Surrogate-model predictions

According to estimated r2SCAN+rVV10, the HoRh(110) (Pm-3m)/BaNiO3(11-20) (P63/mmc) interface (remark: this method failed a lab check: work of separation) has a work of separation of 3.96 J/m².

At the estimated r2SCAN+rVV10 level, a film of cubic ZnS (111)A on cubic Li$_{2}$Se (111) shows a work of separation of 0.56 J/m².

According to estimated r2SCAN+rVV10, Fd-3m ZrW2(111) on R-3m SmSI(0001) (remark: this method failed a lab check: work of separation) has a work of separation of 0.95 J/m².

According to estimated r2SCAN+rVV10, a film of cubic TiC (100) on tetragonal Hf$_{3}$Ge$_{2}$ (110) has a work of separation of 3.03 J/m².